Values estimated by a neural network for materials that may not exist (not first-principles results):

When Rh2P on ZnO(10-10) is calculated with ML-r2SCAN with HSE06 band edges (remark: this method failed a lab check), the electron barrier is 0.07 eV.

We ran ML-r2SCAN+U on Ba2CoSbO6 (I4/mmm) and found that its electron effective mass is 11.0 m_e.

We ran ML-DFT (r2SCAN) on Sn2In3LaSr3 (P-62m) and found that its bulk modulus is 39.9 GPa.

We ran ML-DFT (r2SCAN) on the (112) facet of Fe12Ga6V2Mn6C5 (P-4m2) and found that its surface energy is 1.96 J/m2.

When PdCoNbLaS4O4 (P-1) is calculated with ML-r2SCANh, the formation energy is -1.80 eV/atom.

When Sn2Pb2Cu4Li7Mg (P-42m) is calculated with ML-DFT (r2SCAN), the formation energy is -0.25 eV/atom.

When β-Al0.75In0.25GaO3/β-Al0.75Ga1.25O3 (substrate: β-AlGaO3(001)) is calculated with an ML model of a dielectric-dependent hybrid + spin-orbit coupling (remark: this method failed a lab check), the electron barrier from the first layer into the second is 0.29 eV.

When monolayer WSSe (S side down) on Ir(110) is calculated with ML-r2SCAN+rVV10 with HSE06 band edges (remark: this method failed a lab check), the electron barrier is 0.78 eV.